These calculated values have been blurred a little, so none is exact

| Crystal | Case | Theory | Migration barrier (within the (0 0 1) plane) [eV] |
|---|---|---|---|
| hexagonal BN | interstitial P (P(i)) diffusion, q=-1 | approximate r²SCAN | 0.93 |